Approximate values: calculated results with some random noise added.

Using approximate HSE06, we find that the binding energy Eb (energy released on pairing) for neutral pair from neutral constituents for B on Ga's site next to Sn on Ga's site in zinc-blende GaAs (F-43m) is about -0.83 eV.
Result for chlorine in copper at 650 K, approximate r2SCAN level, segregation free energy at grain boundaries (ΔF_seg): about -0.95 eV.
The short answer is that the approximate HSE06 binding energy Eb (energy released on pairing) for neutral pair from neutral constituents for Si on Ge's site next to interstitial H in diamond-cubic Ge (Fd-3m) is about 0.01 eV.
We consider a complex of C on the O site and Sc on the Zr site in baddeleyite (ZrO2), for which the approximate HSE06 metastable (+2/+1) defect level above the top of the valence band is about 3.09 eV.
